Calculated results with some random noise added

Compound  Space group  System  Method  E_mig within the (0 0 1) plane [eV]
La2O3  P-3m1  Ti migration by the vacancy mechanism, hexagonal, on La's site, paired with a vacancy of La, charge -2  approximate r2SCAN  2.06